1. Mg₁₀Cr₂Co₃Pd₉ (space group Aem2): ML-DFT-r2SCAN elastic constant (C13) 70 GPa
2. BiInS₃ (space group P2₁/m): ML-r2SCAN+rVV10 vibrational free energy (50 K) 30.1 meV/atom
3. Ti₄CuAuN₂ (space group P6̄m2): ML-DFT-r2SCAN elastic constant (C44) 72.0 GPa
4. Sc₃Mg₂ (space group R3̄m): ML-DFT-r2SCAN wavelength (dip in reflectance) 542 nm
5. Mg₂BeSiAg₂Se₅O (space group P4̄2₁m): ML-r2SCAN+rVV10 distance to the next conduction band 0.93 eV
6. Nd2Hf12B3Te16Se (space group C2/m): ML-r2SCAN+rVV10 elastic constant (C33) 122 GPa
7. Y2PPo (space group I41/amd): ML-DFT-r2SCAN resistivity times mean free path along best axis 17.9 ×10⁻¹⁶ Ω m²
8. RhPt₁₄Ga (space group Amm2): ML-DFT-r2SCAN formation energy with spin-orbit coupling -0.07 eV/atom